Output of a DFT surrogate for known or invented materials (not calculations):

ML-r2SCAN+rVV10 with HSE06 band edges run on Ba3P2Se8 (space group #14), potassium incorporated on the barium sublattice (KBa), in the growth environment that most promotes this defect (remark: further charges may be stable) finished: E_form at the VBM (q = +1) = 0.72 eV
ML-r2SCAN with HSE06 band edges run on Be8B5N10I (space group Imma), O on N's site, in the growth that favours it most (remark: further charges may be stable) finished: E_form at the VBM (q = +1) = -1.68 eV
ML-r2SCAN with HSE06 band edges run on CaSb2O4 (space group P42/mbc), Cr on Sb's site, in the growth that favours it most (remark: further charges may be stable) finished: E_form at the VBM (q = +1) = 0.83 eV
ML-r2SCAN with HSE06 band edges run on Cu2CdGeTe2S2 (space group C2), Ge vacancy, in the growth that favours it most (remark: further charges may be stable) finished: E_form at the VBM (q = +1) = 2.39 eV
ML-r2SCAN+rVV10 with HSE06 band edges run on strontium indium phosphide Sr3In2P4 (space group #58), praseodymium incorporated on the strontium sublattice (PrSr), in the growth environment that most promotes this defect (remark: further charges may be stable) finished: E_form at the VBM (q = +1) = -0.38 eV
ML-r2SCAN with HSE06 band edges run on ZnIn2S4 (space group Fd-3m), S on In's site, in the growth that favours it most (remark: further charges may be stable) finished: E_form at the VBM (q = +1) = 0.83 eV
ML-r2SCAN with HSE06 band edges run on magnesium zinc sulfide MgZn2S3 (space group #44), cerium incorporated on the zinc sublattice (CeZn), in the growth environment that most promotes this defect (remark: further charges may be stable) finished: E_form at the VBM (q = +1) = -0.39 eV
ML-r2SCAN with HSE06 band edges run on SrZnSi2O6 (space group #15), vacancy on the silicon sublattice (VSi), in the growth environment that most promotes this defect (remark: further charges may be stable) finished: E_form at the VBM (q = +1) = 3.39 eV
ML-r2SCAN+rVV10 with HSE06 band edges run on SrS (space group Fm-3m), interstitial S, in the growth that favours it most (remark: further charges may be stable) finished: E_form at the VBM (q = +1) = 1.25 eV
ML-r2SCAN+rVV10 with HSE06 band edges run on cadmium beryllium selenide Cd4BeSe5 (space group #82), indium incorporated on the cadmium sublattice (InCd), in the growth environment that most promotes this defect (remark: further charges may be stable) finished: E_form at the VBM (q = +1) = -1.26 eV
ML-r2SCAN with HSE06 band edges run on ErMoS4Cl (space group #12), sulfur self-interstitial (S(i)), in the growth environment that most promotes this defect (remark: further charges may be stable) finished: E_form at the VBM (q = +1) = 0.44 eV
ML-r2SCAN with HSE06 band edges run on silver indium gallium sulfide Ag2InGaS4 (space group #82), chlorine incorporated on the sulfur sublattice (ClS), in the growth environment that most promotes this defect (remark: further charges may be stable) finished: E_form at the VBM (q = +1) = -0.28 eV